Within ML-r²SCAN+U, SrAlSi4O10 in P4/ncc is found to have a vibrational Helmholtz energy A_vib at 100 K of 93.0 meV atom⁻¹. Within ML-r²SCAN+rVV10, AsCaNa in P4/nmm is found to have a vibrational Helmholtz energy A_vib at 100 K of 22.7 meV atom⁻¹. Ga4O9Sr3 in R-3c was studied in ML-r²SCAN, where its vibrational Helmholtz energy A_vib at 100 K equals 58.4 meV atom⁻¹. Within ML-r²SCAN, Hf6Ge5 in Ibam is found to have a vibrational Helmholtz energy A_vib at 100 K of 22.4 meV atom⁻¹. Within ML-r²SCAN, GaO14Pb4Ti3Zn2 in P21 is found to have a vibrational Helmholtz energy A_vib at 100 K of 53.0 meV atom⁻¹. AgO5TiV in Pmn21 was studied in ML-r²SCAN, where its vibrational Helmholtz energy A_vib at 100 K equals 62.7 meV atom⁻¹. Within ML-r²SCAN, Ag3Al2La9O20Zn2 in Pc is found to have a vibrational Helmholtz energy A_vib at 100 K of 49.8 meV atom⁻¹. CSc2Sn in P63/mmc was studied in ML-r²SCAN, where its vibrational Helmholtz energy A_vib at 100 K equals 46.8 meV atom⁻¹. Ba2InO5Sc in Imma was studied in ML-r²SCAN, where its vibrational Helmholtz energy A_vib at 100 K equals 47.2 meV atom⁻¹. CuO6OsPr2 in P21/c was studied in ML-r²SCAN, where its vibrational Helmholtz energy A_vib at 100 K equals 53.5 meV atom⁻¹. Within ML-r²SCAN+rVV10, CuHfNaS3 in Cmcm is found to have a vibrational Helmholtz energy A_vib at 100 K of 30.6 meV atom⁻¹. Within ML-r²SCAN, AgAlS2 in P1 is found to have a vibrational Helmholtz energy A_vib at 100 K of 36.8 meV atom⁻¹.